Estimates for ideal, clean interfaces

formula; theory; remark; work of separation [J/m²]
ScB2(10-11) (P6/mmm)/Cu3Au(110) (Pm-3m) stack; ML-r2SCAN+rVV10; -; 3.2
TiRu(110) (Pm-3m)/Sc3InN(100) (Pm-3m) stack; ML-r2SCAN+rVV10; -; 3.7
Fm-3m PbSe(100) on P4/nmm BaZrN2(001); ML-r2SCAN+rVV10; -; 0.9
Ru(0001) on C(0001) (graphite structure); ML-r2SCAN+rVV10; this method failed its lab check; 0.8
Pd(001) on MgF2(101); ML-r2SCAN+rVV10; this method failed a lab check: a work of adhesion's change between two substrates; 0.6
P63/mmc AuSn(10-10) on Pm-3m VTc(110); ML-r2SCAN+rVV10; -; 2.8
HfIr3(111) (Pm-3m)/HfSe2(0001) (P-3m1) stack; ML-r2SCAN+rVV10; this method failed a lab check: work of separation; 1.4
Pt2Ge(10-10) (P-62m)/Zr5Te6(11-20) (P-3m1) stack; ML-r2SCAN+rVV10; -; 2.6